ML-r²SCAN gives Ca$_{2}$CrIn [P4/mmm, no. 123] a bulk elastic modulus of 36.3 GPa.
ML-r²SCAN with HSE06 band edges predicts that the copper diselenide/SiGe(100) contact (remark: this method failed a lab check) has an n-SBH of 0.48 eV.